Surrogate-model predictions

Calculations on Fm-3m LaTe(100) on Im-3m Nb(110) with surrogate r²SCAN+rVV10 yield a work of separation per unit area of 1.8 J/m2.